Learned estimates of DFT results (not calculations).

Formula; Method; Remark; Work of separation [J/m²]
V₃Sb (110) grown on AlN (0001)A, coincidence cell 2; ML-r²SCAN+rVV10; this method failed a lab check; 4.77
Fm-3m TbAs(100) on Cmc21 Si2N2O(100), fit 2; ML-r²SCAN+rVV10; this method failed a lab check; 1.98
PrPt₂ (110) grown on Bi₂Al₄O₉ (010); ML-r²SCAN+rVV10; this method failed a lab check; 2.08
AcOBr (001) grown on Si (111), coincidence cell 3; ML-r²SCAN+rVV10; this method failed a lab check; 0.51
BaSnO₃ (100) grown on CaCd₂Sb₂ (0001); ML-r²SCAN+rVV10; this method failed a lab check; 1.09
I4/mmm Bi2O2Se(103) on Pbcn Mo2C(010); ML-r²SCAN+rVV10; this method failed a lab check; 2.53
P-3m1 MgI2(01-11) on P-3m1 La2O3(0001); ML-r²SCAN+rVV10; this method failed a lab check; 0.59
TmNiSb (110) grown on BeS (110); ML-r²SCAN+rVV10; this method failed a lab check; 0.82